(1 1 0)-oriented Fe$_5$Ga$_2$ surface (C2/m, monoclinic) / ML-r²SCAN+rVV10 / surface energy 2.20 J/m²
Tl$_2$In$_4$SiSe$_8$ (P$\bar{4}$3m, cubic) / ML-DFT-HSE06 / predicted band gap 1.65 eV
Na2AgAs (Pnma) / ML-DFT-r2SCAN / energy of formation -0.41 eV per atom
C$_{15}$H$_{13}$F$_2$NO$_4$ (P$\bar{1}$, triclinic) / ML-DFT-HSE06 / predicted band gap 3.60 eV
CsPdRh3Te8 (P63/mmc) / ML-r²SCAN+U / predicted band gap 0.00 eV
Zr$_2$TiSn (P4/mmm, tetragonal) / ML-DFT-r2SCAN / plasma frequency 2.70 eV
amorphous Hf$_{0.45}$La$_{0.39}$Ta$_{0.16}$O$_x$ / ML-DFT-r2SCAN (remark: a learned potential made the glass) / static dielectric constant 21.5
(1 3 0)-oriented CeV$_2$O$_5$ surface (Pbam, orthorhombic) / ML-DFT-r2SCAN / surface energy 1.18 J/m²
C$_{20}$H$_{20}$Cl$_2$SrN$_4$O$_{10}$ (P$\bar{1}$, triclinic) / ML-r²SCAN+rVV10 / mean electron mass 11.1 electron masses
Ba$_3$BiP (P4$_2$/nbc, tetragonal) / ML-r²SCAN+rVV10 / energy of formation -1.18 eV per atom
(0 1 0)-oriented GeO surface (Pca2$_1$, orthorhombic), from the bulk band edges / ML-r²SCAN+rVV10 / ionization potential 5.21 eV
Li$_3$TaGe$_3$S$_4$ (P$\bar{4}$3m, cubic) / ML-DFT-HSE06 / predicted band gap 1.53 eV
Gd$_4$Y$_4$Cu$_3$O$_{16}$ (R$\bar{3}$, rhombohedral) / ML-DFT-r2SCAN / mean electron mass 2.8 electron masses
C$_3$H$_4$BN$_2$Cl$_3$ (P$\bar{1}$, triclinic), O on the Cl site / ML-DFT-HSE06 (remark: further charges may be stable) / transition level above valence band (+1/0) 0.74 eV
Pd4InBi7 (P-43m) / ML-DFT-PBEsol / energy of formation -0.19 eV per atom
MgTeI (P2$_1$/m, monoclinic) / ML-DFT-HSE06 / predicted band gap 1.44 eV